# ML estimates

Calculations on ZrGeSi2Se6 (space group P312) with ML-r2SCAN+rVV10, without spin-orbit coupling, over all directions yield an electron effective mass m* of 1.56 m_0.
Calculations on lead nickel vanadate (space group R-3) with ML-r2SCAN+U yield an electron effective mass m* of 6.3 m_0.
Calculations on C10H9BrO5 (space group P-1) with ML-r2SCAN+rVV10 yield an electron effective mass m* of 6.5 m_0.
With ML-r2SCAN, we obtain for NaSrTiSbO6 (space group F-43m) an electron effective mass m* of 0.96 m_0.